| formula | space group | theory | plasma frequency [eV] |
|---|---|---|---|
| CoFe2Zn | #123 | ML-r²SCAN | 5.85 |